Compound  Space group  Case  Functional  Remark  Result
CaB2Te4  P4/nbm  Ca on B's site, in the growth that favours it most  ML-r²SCAN+rVV10 with HSE06 band edges  further charges may be stable  formation energy with Fermi level in mid gap 2.3 eV
orthorhombic Ca2Pt2As  Immm  (031) face  ML-r²SCAN  -  work function 3.4 eV